Estimates from a network trained on simulations for materials that may not exist

As2Ge3HfNi [R3m] by ML-DFT-r2SCAN => product of bulk resistivity and mean free path (ρ0λ) along the optimal axis 23.3 ×10⁻¹⁶ Ω m²
Ge9Hf2Sc [P4/mmm] by ML-DFT-r2SCAN => product of bulk resistivity and mean free path (ρ0λ) along the optimal axis 10.0 ×10⁻¹⁶ Ω m²
Ba2Ca5Y4 [C2/m] by ML-DFT-r2SCAN => product of bulk resistivity and mean free path (ρ0λ) along the optimal axis 38.1 ×10⁻¹⁶ Ω m²
AuMgY [P-62m] by ML-DFT-r2SCAN => product of bulk resistivity and mean free path (ρ0λ) along the optimal axis 9.1 ×10⁻¹⁶ Ω m²
Ag2Ge4HfZr [P4mm] by ML-DFT-r2SCAN => product of bulk resistivity and mean free path (ρ0λ) along the optimal axis 14.5 ×10⁻¹⁶ Ω m²
Cu6TeGe [Pmm2] by ML-DFT-r2SCAN => product of bulk resistivity and mean free path (ρ0λ) along the optimal axis 11.2 ×10⁻¹⁶ Ω m²
Ag2MnNb3S8Sr [I222] by ML-DFT-r2SCAN => product of bulk resistivity and mean free path (ρ0λ) along the optimal axis 58.7 ×10⁻¹⁶ Ω m²
LaMgAlSi2 [I-4m2] by ML-DFT-r2SCAN => product of bulk resistivity and mean free path (ρ0λ) along the optimal axis 17.9 ×10⁻¹⁶ Ω m²